ML-r2SCAN, quasi-harmonic to first order predicts that TaPd3 (Pm-3m, #221) has a mean linear thermal expansion at 300 K by r2SCAN of 10.6 10⁻⁶/K.
ML-r2SCAN gives the (11-23) surface of Ca4PtO6 (R-3c) (from the bulk band edges) an ionization energy of 4.25 eV.
ML-HSE06 + SOC predicts that InAs0.1875P0.8125/In0.375Al0.625Sb, coherently strained to (001)-oriented InP (remark: this method failed a lab check) has an electron barrier from the first layer into the second of 0.64 eV.
ML-r2SCAN predicts that AlNi4Si2 (P42/mnm, #136) has an estimated band gap of 0.00 eV.
ML-r2SCAN predicts that GdSiO4 (P-1, #2) has a mean electron effective mass of 11.9 m_e.
ML-r2SCAN+rVV10 with HSE06 band edges gives Al3Sc(111) on zinc blende-structured BP(110) an electron barrier of 1.27 eV.
ML-HSE06 gives Ag vacancy in AgBiMo4O14 (I4) (remark: further charges may be stable) a transition level above valence band (+1/0) of 0.59 eV.
ML-r2SCAN predicts that Ta7Ru6B8 (P6/m, #175) has an estimated band gap of 0.00 eV.
ML-r2SCAN gives V5Ge2Si (I4/mcm, #140) (remark: without LO-TO splitting) a highest zone-center phonon frequency of 440 cm-1.
ML-r2SCAN gives Ga4Ni2P9W3 (P4/mmm, #123) a shear modulus of 78 GPa.
ML-HSE06 predicts that the (10-14) face of ordered Mg0.75Zn0.25O (R-3m, #166) (from the bulk band edges) has an ionization energy of 5.92 eV.
ML-r2SCAN predicts that a neutral F vacancy in Sr3HfGa2F16 (P21) (F-rich) has a formation energy of 5.58 eV.
an ML model of the study of adsorption in HSE06 (starting from r2SCAN's structures) gives the (001) face of Li2Hf7In7Cu3Sb14Pt14 (P-42m, #111) an adsorption energy of OH by HSE06 of -0.30 eV.
ML-r2SCAN gives Rb3Na3Li6As4 (P-3m1) an electronic permittivity of 5.90.
ML-r2SCAN predicts that the (110) face of Ca2Ir3Cu5 (C222, #21) has a surface energy of 1.47 J/m2.
ML-r2SCAN with HSE06 band edges gives Ta3Sb on Ga2AsSb(001) (remark: this method failed a lab check) an electron barrier of 0.22 eV.